Estimates for ideal, clean interfaces

crystal, method, remark, work per unit area to separate the interface into two free surfaces [J/m²]
P6222 NbSi2(10-10) on Pm-3m ErMg(111), ML-predicted r2SCAN+rVV10, -, 3.15
hexagonal Nb₃Se₄(101̄0) on an orthorhombic Sr₂SnS₄(100) substrate, ML-predicted r2SCAN+rVV10, this method failed a lab check: work of separation, 1.28